Estimates for ideal, clean interfaces

Calculations on cubic AuZn (110) on top of rock-salt NaI (100) with surrogate r2SCAN+rVV10 (remark: this method failed a lab check: work of separation) yield a work of separation (WoS) of 0.4 J m-2.